monoclinic Cu3TiO4 (C2/m), migration of the copper vacancy, ion charge: 2, path: the easiest by ML-r2SCAN on a learned potential's paths → migration energy 0.53 eV
In2MgO4 (Cmce), Mg migration by the vacancy mechanism, charge: 2, path: the easiest by ML-HSE06 on a learned potential's paths → migration energy 1.92 eV
cubic LaMg (Pm-3m), magnesium hopping between interstitial positions, path: the easiest by ML-r2SCAN on a learned potential's paths → migration energy 0.17 eV
weberite-type Gd3NbO7 (C2221), migration of the gadolinium vacancy, ion charge: 3, path: the easiest by ML-r2SCAN on a learned potential's paths → migration energy 2.35 eV
tetragonal ZrTiSe2 (P4/mmm), migration of the selenium vacancy, path: the easiest by ML-r2SCAN on a learned potential's paths → migration energy 1.26 eV
tetragonal Na7O2BrCl2 (I4/mmm), migration of the sodium vacancy, ion charge: 2, path: the easiest by ML-r2SCAN on a learned potential's paths → migration energy 0.24 eV
chalcopyrite MgSnP2, migration of the magnesium vacancy, ion charge: 2, path: the easiest by ML-HSE06 on a learned potential's paths → migration energy 1.01 eV
rhombohedral SnGeN2 (R3m), tin hopping between interstitial positions, ion charge: 2, path: the easiest by ML-r2SCAN+rVV10 on a learned potential's paths → migration energy 0.52 eV
WSc (Fd-3m), Sc migration by the vacancy mechanism, path: the easiest by ML-r2SCAN on a learned potential's paths → migration energy 0.64 eV
SrCdP4O12 (P21/c), O migration by the vacancy mechanism, charge: -2, path: the easiest by ML-r2SCAN on a learned potential's paths → migration energy 0.88 eV
orthorhombic LiMgSbO4 (Imma), magnesium hopping between interstitial positions, ion charge: 2, path: the easiest by ML-r2SCAN on a learned potential's paths → migration energy 0.59 eV
tetragonal ZrSnO4 (I41/a), zirconium hopping between interstitial positions, ion charge: 4, path: the easiest by ML-HSE06 on a learned potential's paths → migration energy 2.52 eV